Compound & Space group & Case & Theory & Isotopically pure lattice thermal conductivity [W/(m K)] \\
\hline
potassium hexabromoselenate & No. 128 & T = 300 K & ML-r2SCAN+rVV10 & 0.5 \\